Machine-learning estimates, not calculations

ML-estimated HSE06 predicts that the Y_Hf-N_i complex in monoclinic HfO2 has a charge-conserving binding energy for Y_Hf(-1) + N_i(+3) → Y_Hf–N_i(+2) of 1.08 eV.
estimated HSE06 predicts that carbon at an oxygen site paired with molybdenum replacing a gallium atom in monoclinic Ga2O3 (remark: shallow levels aren't counted) has a +5/+4 charge-state transition energy above the VBM of 1.59 eV.
estimated hybrid DFT (HSE06) predicts that a complex of Be on the Si site and vanadium on the Si site in 4H-carborundum (P6₃mc) has a binding energy of the complex ((Be_{Si}–vanadium_{Si})⁻ from Be_{Si}⁻ + vanadium_{Si}⁰, isolated defects minus complex) of 1.14 eV.
estimated HSE06 gives interstitial O next to interstitial vanadium (V, which isn't a vacancy) in rutile TiO2 (P42/mnm) a binding energy (positive if they attract) (O_i(-2) + vanadium_i(+1) → O_i–vanadium_i(-1)) of 0.49 eV.
ML-estimated HSE06 gives Ge(i)(0) in ZnS (zinc-blende) a migration barrier of 0.78 eV.
ML-predicted HSE06 gives the Y_Zr-O_i complex in m-ZrO2 a binding energy for all-neutral constituents of 1.01 eV.
ML-HSE06 gives Cu at a Ga site next to Hf in place of one Ga atom in zinc-blende GaAs a binding energy (positive if they attract) (Cu_Ga(-1) + Hf_Ga(+1) → Cu_Ga–Hf_Ga(0)) of 0.38 eV.
ML-predicted HSE06 gives Al replacing a Si atom next to Mg substituting for Si in HfSiO4 (I41/amd) a charge-conserving binding energy for Al_Si(-1) + Mg_Si(-1) → Al_Si–Mg_Si(-2) of -0.11 eV.
ML-HSE06 gives the Sb_Ga-Ga_i pair in wurtzite GaN (remark: shallow levels aren't counted) a +3/+2 ionization level above the VBM of 2.52 eV.
ML-HSE06 predicts that the interstitial Si atom with charge -2 in WS2 (bulk 2H) has a migration energy of 1.24 eV.
ML-predicted HSE06 predicts that a single Mo atom replacing Zr and Sn on the Si sublattice on neighbouring sites in ZrSiO4 (I41/amd) has a binding energy of the neutral pair of 0.22 eV.
surrogate HSE06 gives a nearest-neighbor pair of substitutional Ge on the Y sublattice and Fe substituting for Y in bixbyite Y2O3 (remark: shallow levels aren't counted) a +3/+2 level relative to the VBM of 0.33 eV.